Surrogate-model predictions

When a complex of scandium substituting for zirconium and a beryllium interstitial in monoclinic ZrO2 is calculated with surrogate HSE06 (remark: shallow levels aren't counted), the +1/-1 thermodynamic level below the CBM is 0.66 eV.

We ran ML-predicted HSE06 on a nearest-neighbor pair of a vacancy on the Al site and the Al vacancy in alpha-Al2O3 (remark: shallow levels aren't counted) and found that its -2/-3 level below the conduction band minimum is 5.97 eV.

When the nearest-neighbour configuration of the Nb_Hf substitutional defect and the Be_Hf substitutional defect in monoclinic HfO2 is calculated with ML-estimated HSE06 (remark: shallow levels aren't counted), the charge transition level (-1/-2) below the conduction band minimum is 1.38 eV.

When C substituting for As immediately neighbouring the Ba-on-B substitution in cubic BAs is calculated with surrogate HSE06 (remark: shallow levels aren't counted), the charge transition level (-1/-2) below the conduction band minimum is 0.15 eV.

When a complex of As occupying one Zr site and Ga substituting for Hf at nearest-neighbour separation in HfZrO4 [Pc] (an ordered alloy) is calculated with ML-estimated HSE06 (remark: shallow levels aren't counted), the depth of the -2/-4 level below the CBM is 0.72 eV.

When a nearest-neighbor pair of a Na_i interstitial and Ti substituting for Ge in quartz-type GeO2 is calculated with ML-predicted HSE06 (remark: shallow levels aren't counted), the +1/-1 transition level relative to the CBM (downward) is 0.65 eV.

When Sr at a site normally held by Sc directly beside one N atom in an interstitial position in bixbyite Sc2O3 is calculated with surrogate HSE06 (remark: shallow levels aren't counted), the transition level below conduction band (+3/+2) is 5.63 eV.

When the Al_Si-Cu_Si complex in quartz (SiO2) [P3221] is calculated with ML-HSE06 (remark: shallow levels aren't counted), the transition level below conduction band (-2/-3) is 3.25 eV.

We ran estimated HSE06 on Hf on La's site next to Te on O's site in hexagonal La2O3 (remark: shallow levels aren't counted) and found that its +7/+5 level below the conduction band minimum is 4.6 eV.

When the Al_Ga-P_Ga complex in wurtzite GaN is calculated with estimated HSE06 (remark: shallow levels aren't counted), the transition level below conduction band (+2/0) is 0.25 eV.

When the F_P-Si_Ga pair in zinc-blende GaP is calculated with ML-estimated HSE06 (remark: shallow levels aren't counted), the distance of the +2/+1 level below the conduction band is 1.66 eV.

When the Cd_Si-Ni_i complex in zircon (ZrSiO4) is calculated with ML-predicted HSE06 (remark: shallow levels aren't counted), the distance of the +3/+2 level below the conduction band is 6.28 eV.